Estimates for ideal, clean interfaces

1. PdAs2 (111) on Nb2GaC (0001): estimated r2SCAN+rVV10 interface separation energy 3.91 J m⁻²
2. NbP (001) on Lu2O3 (100): estimated r2SCAN+rVV10 (remark: this method failed a lab check: work of separation) interface separation energy 1.54 J m⁻²
3. Sn (101) on Pr2O2Te (101): estimated r2SCAN+rVV10 (remark: this method failed a lab check: work of separation) interface separation energy 0.72 J m⁻²
4. NiGe (101) on Cs2Se3 (110): estimated r2SCAN+rVV10 (remark: this method failed a lab check: work of separation) interface separation energy 0.91 J m⁻²
5. Sc(0001) on LaGaO3(100) (orthorhombic perovskite structure): estimated r2SCAN+rVV10 (remark: this method failed a lab check: a work of adhesion's change between two substrates) work of interfacial separation per unit area 3.55 J m⁻²
6. WC (10-11) on KLaS2 (10-11): estimated r2SCAN+rVV10 (remark: this method failed a lab check: work of separation) interface separation energy 1.17 J m⁻²
7. NbB (111) on BaO (100): estimated r2SCAN+rVV10 (remark: this method failed a lab check: work of separation) interface separation energy 1.28 J m⁻²
8. ZrS3 (001) on InP (110): estimated r2SCAN+rVV10 interface separation energy 0.24 J m⁻²
9. K (110)/WB (110) (α-MoB type) stack: estimated r2SCAN+rVV10 (remark: this method has passed no lab check, and failed one on pairs that react) work of interfacial separation per unit area 1.18 J m⁻²
10. NiAs (10-11) on CaTi2O4 (010): estimated r2SCAN+rVV10 interface separation energy 2.11 J m⁻²
11. LiPb (10-11) on Nb3Se4 (11-20): estimated r2SCAN+rVV10 interface separation energy 0.9 J m⁻²
12. Bi (0001) on KCuO2 (010): estimated r2SCAN+rVV10 (remark: this method failed a lab check: work of separation) interface separation energy 0.18 J m⁻²